Surrogate-model predictions

{"compound": "4H-SiC", "system": "As-Cu pair (As_Si–Cuᵢ)", "method": "ML-estimated HSE", "binding energy Eb (isolated defects minus complex) for (As_Si–Cuᵢ)[0] from As_Si[+] + Cuᵢ[-] [eV]": 0.69}
{"compound": "monoclinic HfO₂", "system": "Al-Ni pair (Al_Hf–Niᵢ)", "method": "ML-predicted HSE", "binding energy Eb (isolated defects minus complex) for (Al_Hf–Niᵢ)[2+] from Al_Hf[-] + Niᵢ[3+] [eV]": 1.98}
{"compound": "alpha-quartz SiO2", "space_group": "P3221", "system": "Al on Si's site next to O on Si's site", "method": "ML-HSE", "binding energy Eb (isolated defects minus complex) for (Al_Si–O_Si)[+] from Al_Si[0] + O_Si[+] [eV]": 1.87}